{"formula": "MnBe2Y2Ge2O10", "sg": "P2_1/c", "xc": "ML-r2SCAN+U", "bulk modulus [GPa]": 155}
{"formula": "Immm Ti3B4(001)/Fm-3m CaO(100) contact", "xc": "ML-r2SCAN+rVV10 with HSE06 band edges", "remark": "this method failed a lab check", "electron barrier [eV]": 0.81}
{"formula": "P4mm BaTiO3(210) covered by P-4m2 AlInP2(100) [zincblende (110)]", "xc": "ML-r2SCAN+rVV10 with HSE06 band edges", "valence offset (film less substrate) [eV]": 2.59}
{"formula": "Rh(111) on a fluorite-structured ThO2(111) substrate", "xc": "ML-r2SCAN+rVV10", "remark": "this method failed a lab check", "work of separation [J/m²]": 1.42}
{"formula": "SrZrO3/PbTiO3, coherently strained to (001)-oriented KSbO3", "xc": "an ML model of a dielectric-dependent hybrid+SOC", "remark": "this method failed a lab check", "electron barrier from the first layer into the second [eV]": -1.88}
{"formula": "V2Mg4CuO10", "sg": "C2", "xc": "ML-r2SCANh", "remark": "without LO-TO splitting", "highest zone-center phonon frequency [cm-1]": 865}
{"formula": "SiS2O8", "sg": "P-1", "xc": "ML-r²SCAN", "hole mass [m_e]": 8.0}
{"formula": "AgP3O8", "sg": "C2/m", "xc": "ML-r²SCAN", "hole mass [m_e]": 11.5}
{"formula": "Ca5Te7", "sg": "C2/m", "xc": "ML-r2SCAN+rVV10", "estimated band gap [eV]": 0.27}
{"formula": "Ti3GeIr8O24", "sg": "P-4", "case": "Ir vacancy (VIr), in the growth regime where the defect forms most readily", "xc": "ML-r2SCAN with HSE06 band edges", "remark": "further charges may be stable", "formation energy with Fermi level in mid gap [eV]": 2.32}
{"formula": "Ba4Tl4SiGeSe10", "sg": "Cm", "case": "at 300 K", "xc": "ML-r²SCAN", "isotopically pure lattice thermal conductivity [W/(m K)]": 0.302}
{"formula": "Re in the Ta matrix (T = 850 K)", "xc": "ML-r²SCAN", "free energy of segregation to grain boundaries [eV]": -0.13}
{"formula": "WGaLaO6 (011)", "sg": "P2_1/c", "xc": "ML-r²SCAN", "surface energy [J/m2]": 0.86}
{"formula": "V2ZnO6", "sg": "C2/m", "case": "migration of the Zn vacancy, ion charge: 2, path: the easiest", "xc": "ML-r2SCAN on a learned potential's paths", "migration barrier [eV]": 0.68}
{"formula": "face-centered cubic Pt", "case": "vanadium dissolved at low concentration", "xc": "ML-r²SCAN", "heat of solution from its element [eV]": -2.62}
{"formula": "Ga8Pt3Y3", "sg": "C2/m", "xc": "ML-r²SCAN", "bulk modulus [GPa]": 111}
{"formula": "interface between TcCo and HfO2", "xc": "ML-r²SCAN", "remark": "a learned potential made the glass; this method failed a lab check", "effective work function [eV]": 4.24}
{"formula": "amorphous Si96Ti4 oxynitride with 23% N", "xc": "ML-HSE", "remark": "a learned potential made the glass", "estimated gap with tail states [eV]": 3.58}
{"formula": "InGaAs (12.5% In)/In0.0625Ga0.9375As0.4375P0.5625, coherently strained to (001)-oriented Al0.3125Ga0.6875P", "xc": "ML-HSE06+SOC", "remark": "this method failed a lab check", "hole barrier from the first layer into the second [eV]": 0.40}
{"formula": "β-Al0.75In0.25GaO3/β-(Al0.25Ga0.75)2O3, coherently strained to (001)-oriented β-Al0.25In0.5Ga1.25O3", "xc": "an ML model of a dielectric-dependent hybrid+SOC", "remark": "this method failed a lab check", "hole barrier from the first layer into the second [eV]": -0.07}
{"formula": "amorphous Zr84Bi12Ti4 oxide", "xc": "ML-r2SCAN+rVV10", "remark": "a learned potential made the glass", "Young's modulus [GPa]": 126}
{"formula": "Sn4FeIn", "sg": "R3", "xc": "ML-r²SCAN", "shear modulus [GPa]": 19.2}
{"formula": "KNbO3/BiScO3, coherently strained to (001)-oriented KTa0.5Nb0.5O3", "xc": "an ML model of a dielectric-dependent hybrid+SOC", "remark": "this method failed a lab check", "hole barrier from the first layer into the second [eV]": -0.68}
{"formula": "Li2Y4W7O22", "sg": "P1", "xc": "ML-r²SCAN", "estimated band gap [eV]": 0.97}